Learned estimates of DFT results for known or invented materials.

Calculations on the (001) surface of AlCu4Pt8Au5 (P4mm) with ML-r2SCAN yield a NH3 adsorption energy (r2SCAN) of -0.8 eV.
Calculations on the (103) surface plane of CaSc3Se2S2 (P4/mmm) with ML-r2SCAN yield a NH3 adsorption energy (r2SCAN) of -0.9 eV.
Calculations on the (11-2) surface plane of Co4GeMo6N8 (Cm) with ML-r2SCAN yield an Ead of N using r²SCAN of -0.6 eV.
With ML-r2SCAN, we obtain for the (001) surface plane of AgRhTe4 (P2/m) an Ead of O using r²SCAN of 1.5 eV.
Calculations on the (0001) surface of Cu7Si6 (R-3m) with an ML model of the study of adsorption in HSE06 (starting from r2SCAN's structures) yield a HSE06 ΔE_ads(S) of -0.9 eV.
With ML-RPBE, we obtain for the (0001) surface plane of HfTaMo (P3m1) a ΔE_H (RPBE) of -0.8 eV.
Calculations on the (001) surface plane of In7AuN2 (P4/mmm) with ML-RPBE yield a ΔE_N (RPBE) of 1.4 eV.
Calculations on the (11-20) surface plane of LaAlO3 (R-3c) with ML-r2SCAN yield an OOH adsorption energy (r2SCAN) of 3.8 eV.
With an ML model of the study of adsorption in HSE06 (starting from r2SCAN's structures), we obtain for the (104) surface plane of W7TcSi2 (P4/mmm) a HSE06 ΔE_ads(H) of -1.0 eV.
With an ML model of the study of adsorption in HSE06 (starting from r2SCAN's structures), we obtain for the (110) surface plane of In2IrO6 (P42/mnm) a HSE06 ΔE_ads(H) of -2.4 eV.
Calculations on the (100) surface plane of Hf2PNSe (P21/m) with an ML model of the study of adsorption in HSE06+D4 (starting from r2SCAN's structures) yield a H adsorption energy (HSE06+D4) of 0.4 eV.
With an ML model of the study of adsorption in HSE06+D4 (starting from r2SCAN's structures), we obtain for the (100) surface of HfTiN2 (C2/m) a ΔE_ads(OH) at the HSE06-D4 level of -1.9 eV.
With ML-r2SCAN, we obtain for the (130) surface plane of ordered GdAl1.5Ga0.5V3O9 (Cmc21) an Ead of O using r²SCAN of -1.0 eV.
With ML-RPBE, we obtain for the (101) surface plane of TiWAu (P4/nmm) a ΔE_O (RPBE) of -2.1 eV.
With an ML model of the study of adsorption in HSE06 (starting from r2SCAN's structures), we obtain for the (0001) surface plane of Te2BeZn3P4 (P-3m1) a HSE06 ΔE_ads(H) of 0.2 eV.
With ML-r2SCAN, we obtain for the (100) surface plane of Mg13Sc2In9Co3Ru9 (I4/mmm) a CH3 adsorption energy (r2SCAN) of 0.1 eV.